{"formula": "rutile RuO2(110)/tetragonal BaHI(001)", "xc": "ML-r2SCAN+rVV10 with HSE06 band edges", "remark": "this method failed a lab check", "φBn [eV]": 2.79}
{"formula": "cubic YSb(100)/rhombohedral InSe(0001)", "xc": "ML-r2SCAN+rVV10 with HSE06 band edges", "remark": "this method failed a lab check", "φBn [eV]": -0.25}
{"formula": "cubic Nb3Sn(110)/tetragonal Cu2HgGeS4(001)", "xc": "ML-r2SCAN+rVV10 with HSE06 band edges", "remark": "this method failed a lab check", "φBn [eV]": 0.61}
{"formula": "Fm-3m Al(100) on Pmn21 AgCu2PS4(010)", "xc": "ML-r2SCAN+rVV10 with HSE06 band edges", "remark": "this method failed a lab check", "φBn [eV]": 1.37}
{"formula": "trigonal PtSe2(0001)/orthorhombic Sn2S3(101), lattice match 2", "xc": "ML-r2SCAN+rVV10 with HSE06 band edges", "remark": "this method failed a lab check", "φBn [eV]": 0.74}
{"formula": "tetragonal TaMoN(001)/tetragonal CuGaTe2(110)", "xc": "ML-r2SCAN+rVV10 with HSE06 band edges", "remark": "this method failed a lab check", "φBn [eV]": 0.90}
{"formula": "hexagonal WC(10-10)/monoclinic SrGa4O7(100)", "xc": "ML-r2SCAN+rVV10 with HSE06 band edges", "remark": "this method failed a lab check", "φBn [eV]": 1.53}
{"formula": "hexagonal TaB2(10-12)/tetragonal SnO(001)", "xc": "ML-r2SCAN+rVV10 with HSE06 band edges", "remark": "this method failed a lab check", "φBn [eV]": -0.13}
{"formula": "tetragonal Pd4Se(100)/cubic PbTiO3(100)", "xc": "ML-r2SCAN+rVV10 with HSE06 band edges", "remark": "this method failed a lab check", "φBn [eV]": 0.80}
{"formula": "hexagonal TaSi2(10-10)/monoclinic TaON(111)", "xc": "ML-r2SCAN+rVV10 with HSE06 band edges", "remark": "this method failed a lab check", "φBn [eV]": 0.36}
{"formula": "α-Ta(110)/hexagonal CaAgAs(10-10)", "xc": "ML-r2SCAN+rVV10 with HSE06 band edges", "remark": "this method failed a lab check", "φBn [eV]": -0.12}
{"formula": "tetragonal NbP(001)/cubic NaCl(110), lattice match 2", "xc": "ML-r2SCAN+rVV10 with HSE06 band edges", "remark": "this method failed a lab check", "φBn [eV]": 1.28}
{"formula": "tetragonal TiAlN2(110) [rock salt (100)]/cubic CdS(110)", "xc": "ML-r2SCAN+rVV10 with HSE06 band edges", "remark": "this method failed a lab check", "φBn [eV]": -0.01}
{"formula": "cubic VN(100)/orthorhombic Ca2Ga2O5(110)", "xc": "ML-r2SCAN+rVV10 with HSE06 band edges", "remark": "this method failed a lab check", "φBn [eV]": 1.49}
{"formula": "cubic LaSn3(110)/rhombohedral Sb2Te2Se(0001)", "xc": "ML-r2SCAN+rVV10 with HSE06 band edges", "remark": "this method failed a lab check", "φBn [eV]": -0.41}
{"formula": "cubic RuAl(100)/rhombohedral RhF3(10-14)", "xc": "ML-r2SCAN+rVV10 with HSE06 band edges", "remark": "this method failed a lab check", "φBn [eV]": 1.43}